Q: What does ML-r²SCAN with HSE06's shift give for In–Si–Te–Se glass (17 at.% In, 9 at.% Si, 69 at.% Te and 5 at.% Se) (remark: a learned potential made the glass; this method failed a lab check)?
A: The estimated E_Tauc is 0.82 eV.

Task: estimate the ML-r²SCAN with HSE06's shift result for In0.64Mg0.26W0.1Ox glass (remark: a learned potential made the glass; this method failed a lab check).
Answer: estimated E_Tauc 3.08 eV